Predictions of a model fitted to DFT (not calculations)

[ML-r2SCAN+rVV10] amorphous Al-W-Zr-O (cation ratio Al:W:Zr = 76:20:4) (remark: a learned potential made the glass): gravimetric density = 4.4 g/cm3
[ML-r2SCAN+rVV10] amorphous LaHfON (40.6 at.% La, 3.5 at.% Hf, 31.9 at.% O and 24 at.% N) (remark: a learned potential made the glass): gravimetric density = 6.3 g/cm3